ML-r2SCAN predicts that V2InGaO6 in Cm (for T = 300 K) has a median mean free path Λ of thermal energy carriers of 53 nm.

ML-r2SCAN predicts that Fe2RuAl2N2 in Pnnm has an rms electron group velocity at EF of 2.74 ×10⁵ m/s.

ML-r2SCAN predicts that Sc3PtGa3 in C2/m has a density of electronic states at εF of 0.482 per eV per atom.

ML-r2SCAN gives Sr8Mg2Zn in C2/m a binding energy per atom relative to free atoms (SOC included) of 1.83 eV/atom.

ML-r2SCAN+rVV10 gives Sr6AgBi4IrAu3 in P3 an ε″ (interband, 1.5 eV) of 14.8.

ML-r2SCAN+U gives SrEuCoAsO6 in P1 a DOS-weighted average phonon frequency ωav of 326 cm-1.

ML-r2SCAN+rVV10 gives amorphous antimony-nitrogen-hydrogen (58 at.% Sb, 6 at.% N and 36 at.% H, density 1.900 g/cm³) (remark: a learned potential made the glass; the potential biases the coordination) an average number of nearest neighbors per atom of 3.4.

ML-r2SCAN predicts that AuSc4 in I4/mmm has an ε″ (interband, 0.75 eV) of 37.9.

ML-r2SCAN gives Cs3KLa2W2N7 in Cmcm an atomisation energy per atom of 4.95 eV/atom.

ML-r2SCAN+rVV10 predicts that C13H10CdBr2N6 in P-1 has a predicted smallest direct gap of 2.29 eV.

ML-r2SCAN gives Ti4CuBi2 in I4/mcm a mass density of 8.12 g/cm3.

ML-r2SCAN+U predicts that Cu3NiO6 in R3m has a largest gap in the vibrational density of states (VDOS) of 9 cm-1.

ML-r2SCAN predicts that ScPaCo4Ag2Ge4 in P31m has a vibrational free energy at 50 K of 29.2 meV/atom.

ML-r2SCAN with HSE06 band edges predicts that C substituting for As in ScAs2 in I4_122 (growth conditions giving the lowest defect formation energy) (remark: further charges may be stable) has a formation energy in the -1 charge state with the Fermi level at the valence band maximum of 3.89 eV.

ML-r2SCAN gives Sr5GaCu8Ag3 in C2221 an energy of the lowest plasmon mode of 9.0 eV.

ML-r2SCAN gives ZrNiZn5 in P2_12_12 a density of states at the Fermi level of 0.393 per eV per atom.